Surrogate-model predictions

Crystal; Functional; Remark; Result
Pm-3m TmAu(110) on I4/mmm Sr2ZnN2(110); estimated r²SCAN+rVV10; this method failed a lab check: work of separation; ideal work of separation (W_sep) 1.75 J/m2
Pb(111) on SrMoO3(110) (cubic perovskite structure); estimated r²SCAN+rVV10; this method has passed no lab check, and failed one on pairs that react; separation work 0.76 J/m2
P6₃/mmc Ti₃AlC₂(0001) deposited on P3₁21 IrGe₄(0001); estimated r²SCAN+rVV10; -; ideal work of separation (W_sep) 4.16 J/m2
P4/mmm PdHg(101) on R-3m B(10-11); estimated r²SCAN+rVV10; this method failed a lab check: work of separation; ideal work of separation (W_sep) 2.51 J/m2
P6/mmm YB₂(101̄1) deposited on R3̄m HgIn(101̄4); estimated r²SCAN+rVV10; -; ideal work of separation (W_sep) 1.86 J/m2
P21/c LaTaO4(001) on Fm-3m BaF2(111); estimated r²SCAN+rVV10; -; ideal work of separation (W_sep) 0.9 J/m2
Os(0001) on TiSi-ended Ti5Si3(10−11) (Mn5Si3 structure); estimated r²SCAN+rVV10; this method has passed no lab check, and failed one on pairs that react; separation work 4.23 J/m2
I4/mmm SrGa₄(112) deposited on Imm2 Cu₂SnTe₃(010); estimated r²SCAN+rVV10; -; ideal work of separation (W_sep) 0.92 J/m2
Fd3̄m Ge(100) deposited on F4̄3m ZrCoBi(100); estimated r²SCAN+rVV10; -; ideal work of separation (W_sep) 2.08 J/m2
Im3̄m Fe(100) deposited on Fm3̄m Au(111); estimated r²SCAN+rVV10; -; ideal work of separation (W_sep) 3.15 J/m2
P6₃/mmc Zr(101̄1) deposited on Fm3̄m TaC(100); estimated r²SCAN+rVV10; -; ideal work of separation (W_sep) 3.82 J/m2
P4/mmm MnIr(110) deposited on Fm3̄m Rb₂PtCl₆(110); estimated r²SCAN+rVV10; this method failed a lab check: work of separation; ideal work of separation (W_sep) 1.35 J/m2
Pm-3m SrMg(110) on P63/mmc Zn(0001); estimated r²SCAN+rVV10; -; ideal work of separation (W_sep) 1.47 J/m2
Fm-3m HfO2(110) on Pnma SrGd2O4(001); estimated r²SCAN+rVV10; -; ideal work of separation (W_sep) 1.79 J/m2
P63/mmc Os(10-10) on R-3 ZnPdF6(0001); estimated r²SCAN+rVV10; this method failed a lab check: work of separation; ideal work of separation (W_sep) 2.9 J/m2
I4/mcm Mo₅Si₃(101) deposited on P3̄m1 SrMg₂Sb₂(0001); estimated r²SCAN+rVV10; this method failed a lab check: work of separation; ideal work of separation (W_sep) 1.71 J/m2